# ML estimates for known or invented materials (not first-principles results)

With ML-DFT (r2SCAN), we obtain for PtSn on ZnTe(001) an interface energy of 0.9 J/m².

With ML-DFT (r2SCAN), we obtain for IHg3Ge16 [P21] a shear modulus of 31 GPa.

With ML-r²SCAN+U and HSE06, we obtain for SrGa₂CoO₅ [P3̄m1, trigonal] an electronic permittivity of 3.5.

Calculations on Na₁₀O₃Br₄ [I4/mmm, tetragonal] with ML-DFT (r2SCAN) yield a mean electron mass of 0.4 electron masses.

Calculations on amorphous Si62Y22La16 oxide with ML-hybrid DFT (HSE06) (remark: a learned potential made the glass) yield a predicted gap with tail states of 5.8 eV.

With ML-r²SCAN+U+rVV10, we obtain for NaLi₃MoO₅ [P1̄, triclinic] a predicted band gap of 3.4 eV.

With ML-DFT (r2SCAN), we obtain for Ni in dilute solid solution in fcc vanadium a heat of solution from its element of -0.5 eV.

With ML-r²SCAN+rVV10, we obtain for cubic CaO(100)/cubic BAs(110) (remark: this method failed a lab check) a work of separation of 0.4 J/m².